# Properties predicted by machine learning (not simulated directly)

compound, space group, functional, estimated E_g [eV]
Cu3Ge2P, P63/mmc, ML-r²SCAN, 0.00